crystal	space group	method	result
Pt$_8$Ca$_3$Si$_3$	C2/m, #12	ML-r2SCAN	absorption of a small sphere in water (700 to 1350 nm) 4.9 μm²/μm³
Ga$_3$PdSc$_3$Ge$_2$	P$\bar{6}$2m, #189	ML-r2SCAN	least unscreened plasma energy over polarisations 3.0 eV
GaIn$_4$Zn$_8$	I$\bar{4}$2d, #122	ML-r2SCAN	interband ε2 (1 eV) 91
C2H6MnO6P2	P-1	ML-r²SCAN+rVV10	longitudinal sound speed 5.5 km/s